Te₂₃Hf₈Ti₂.₃O₆₆.₇ glass
functional: ML-r²SCAN+rVV10
remark: a learned potential made the glass
E: 58 GPa